Rough figures, taken from calculations and perturbed at random

approximate HSE06 gives a complex of a S-on-O substitution and a Lu-on-Hf substitution in monoclinic hafnium dioxide (P2$_{1}$/c) (remark: a level of Lu_Hf–S_O may be missing) an E$_{b}$ (positive means attraction) for Fermi level in the middle of the gap of 0.03 eV.